Task: estimate the ML-r²SCAN result for tetragonal HfMnPd<sub>6</sub> (space group P4/mmm, tetragonal).
Answer: formation enthalpy -0.63 eV/atom

Q: What does ML-r²SCAN+rVV10 give for Pnnm PtGe2(010) on P21212 As2SO6(001) (remark: this method failed a lab check)?
A: The ideal work of separation is 0.27 J/m².

Q: What does ML-r²SCAN give for a neutral S vacancy in NaSH·H2O (space group C2/m) (S-rich)?
A: The defect formation enthalpy ΔH<sub>f</sub> is 1.88 eV.

Q: What does an ML model of the study of a defect (r²SCAN, against HSE06's band edges) give for substitutional magnesium on the sodium site in orthorhombic As<sub>2</sub>Na<sub>5</sub>Rb (space group Immm, orthorhombic) (remark: further charges may be stable)?
A: The E<sub>f</sub>(defect) at E<sub>F</sub> = (E<sub>V</sub> + E<sub>C</sub>)/2 for the most favorable chemical potentials is -0.07 eV.

Task: estimate the ML-r²SCAN with HSE06 band edges result for a scandium vacancy in rhombohedral Al<sub>2</sub>BiO<sub>6</sub>Sc (space group R-3, rhombohedral) (under the most favorable growth conditions for the defect) (remark: further charges may be stable).
Answer: defect formation energy at mid-gap -0.13 eV

Q: What does ML-r²SCAN+D3 give for amorphous Sb24Ge23Se53 (remark: a learned potential made the glass)?
A: The formation energy per atom is -0.13 eV/atom.

Q: What does ML-r²SCAN+rVV10 give for a-In<sub>2</sub>O<sub>3</sub>–SnO<sub>2</sub>–ZnO (29 mol% In<sub>2</sub>O<sub>3</sub>, 37.4 mol% SnO<sub>2</sub>, 33.5 mol% ZnO) (remark: a learned potential made the glass)?
A: The mass density is 6.56 g/cc.

Task: estimate the ML-r²SCAN with HSE06 band edges result for substitutional fluorine on the sulfur site in monoclinic Ag<sub>2</sub>In<sub>2</sub>SSe<sub>3</sub> (space group C2, monoclinic) (remark: further charges may be stable).
Answer: charge-state transition level (+1/0) referenced to the VBM 1.11 eV